Pm-3m SmRh(110) on P63/mmc YCuO2(11-22)
functional: ML-r2SCAN+rVV10 with HSE06 band edges
remark: this method failed a lab check; 4f levels left out
ΦBn: 1.5 eV

YAg (110) deposited on KHoS2 (10-14)
functional: ML-r2SCAN+rVV10 with HSE06 band edges
remark: this method failed a lab check; 4f levels left out
ΦBn: 0.3 eV

I4/mmm VNi3(001) on Fd-3m MgAl2O4(100)
functional: ML-r2SCAN+rVV10 with HSE06 band edges
remark: this method failed a lab check
ΦBn: 2.9 eV

Be (0001) deposited on CsICl2 (01-12), lattice match 3
functional: ML-r2SCAN+rVV10 with HSE06 band edges
remark: this method failed a lab check
ΦBn: 1.9 eV

Y2C3 (110) deposited on ZrOS (110)
functional: ML-r2SCAN+rVV10 with HSE06 band edges
remark: this method failed a lab check
ΦBn: 0.6 eV

R-3m PdCoO2(01-15) on P63/mmc SrCuAs(0001)
functional: ML-r2SCAN+rVV10 with HSE06 band edges
remark: this method failed a lab check
ΦBn: 0.8 eV

I4/mcm Fe2B(001) on P42/nmc TiO2(001)
functional: ML-r2SCAN+rVV10 with HSE06 band edges
remark: this method failed a lab check
ΦBn: 0.6 eV

P4132 Nb3Al2C(100) on Pnma BaSi2O5(100)
functional: ML-r2SCAN+rVV10 with HSE06 band edges
remark: this method failed a lab check
ΦBn: 1.2 eV

I4/mmm TiAl3(112) on Fm-3m Ba2MgWO6(110)
functional: ML-r2SCAN+rVV10 with HSE06 band edges
remark: this method failed a lab check
ΦBn: 0.3 eV

NiMnSb (111) deposited on InN (11-20), lattice match 2
functional: ML-r2SCAN+rVV10 with HSE06 band edges
remark: this method failed a lab check
ΦBn: -0.7 eV

HoS (100) deposited on SrCaGe (100)
functional: ML-r2SCAN+rVV10 with HSE06 band edges
remark: this method failed a lab check; 4f levels left out
ΦBn: 0.3 eV

Os (10-10) deposited on LiZnN (110)
functional: ML-r2SCAN+rVV10 with HSE06 band edges
remark: this method failed a lab check
ΦBn: 0.4 eV